Neither calculated nor measured, every value below is a machine-learned model's estimate of what the named method would find. Some random noise has been added.

We report the estimated HSE06 binding energy (positive if they attract) (between neutral defects) for Si-site Bi paired with an interstitial Li atom in zinc blende SiGe (modeled as an ordered alloy) as 0.2 eV.
The binding energy (positive if they attract) (between neutral defects) that estimated HSE06 assigns to a complex of substitutional Zr on the Ge site and interstitial Co (Zr_{Ge}–Co_{i}) in zincblende Si0.5Ge0.5 (F-43m, atomically ordered alloy) is about 1.77 eV.
Using estimated HSE06, we find that the vacancy-dopant cluster binding energy (amount by which the neutral cluster lies below all its isolated neutral parts) for the AsP2V complex in germanium (Ge) is 4.3 eV.
Q: What is the estimated HSE06 binding energy (positive if they attract) (between neutral defects) for Na_i–Sb_Ge in zinc-blende GeSi (alloy with ordered site occupancy)? A: about 0.4 eV.
Our estimated HSE06 estimate of the stepwise interstitial binding energy for the vacancy-dopant cluster As2V in diamond-cubic germanium with an extra Li atom between lattice sites attached (remark: all defects neutral) is 1.9 eV.
According to estimated HSE06, the binding energy (positive if they attract) (between neutral defects) for a substitutional cadmium dopant next to chromium at an interstitial site (Cd_Si–Cr_i) in Si equals 2.2 eV.
Estimated HSE06 predicts the binding energy (positive if they attract) (between neutral defects) for Ba incorporated on the Ge sublattice next to an Au interstitial defect (Ba_Ge–Au_i) in zincblende SiGe (long-range-ordered alloy) to be 2.4 eV.
In this work, the interstitial-to-cluster binding energy for interstitial Mo trapped by a vacancy whose nearest neighbours include two In in diamond-cubic germanium (Fd-3m) (remark: all defects neutral) at the estimated HSE06 level is 2.19 eV.
What does estimated HSE06 give for the complex binding energy for neutral pair from neutral constituents (energy cost of separating the pair) of the Bi-Na pair (Bi(Ge)–Na(i)) in zinc-blende SiGe (ordered alloy structure)? 0.43 eV.
Estimated total binding energy (fully separated minus clustered, neutral charge states throughout) for a dopant-vacancy complex of composition Mg2BiV in Si (estimated HSE06): 6.0 eV.
What does estimated HSE06 give for the binding energy (positive if they attract) (between neutral defects) of Fe on Si's site next to vanadium on Ge's site in zinc-blende SiGe (F-43m, an ordered alloy)? 3.0 eV.
At the estimated HSE06 level, the complex binding energy (positive means attraction) for neutral defects for substitutional vanadium complexed with a Zr interstitial defect in diamond-cubic Ge (#227) is 1.84 eV.
The estimated HSE06 data give the association energy (neutral pair from neutral constituents, positive = bound) for Ca on Ge's site next to interstitial Cr in zinc-blende SiGe (F-43m, an ordered alloy) as about 2.2 eV.
